We used a machine-learned model to estimate what the named method would give for every value below; these are not calculations or measurements. Some random noise has been added.

In the case of the Ag-on-Ge substitution and Pd at a site normally held by Ge in adjacent positions in the SiGe (F-43m) lattice, the neutral-pair binding energy (positive when the pair is more stable than its separate neutral parts) from ML-HSE06 is about 0.44 eV.
For a system consisting of a dopant-vacancy complex of composition Ga2V in silicon with Fe at an interstitial site attached (remark: all defects neutral), the ML-HSE06 stepwise interstitial binding energy is 2.4 eV.
Note on a vacancy whose nearest neighbours include three N and one Sn in Ge: total binding energy (neutral cluster relative to all its separate neutral parts, positive if bound) with ML-HSE06 is 5.43 eV.
ML-HSE06 sequential binding energy (energy with which the preformed neutral cluster holds one further neutral interstitial) for the dopant-decorated vacancy Se3V in germanium with the Ni interstitial attached: 1.8 eV.
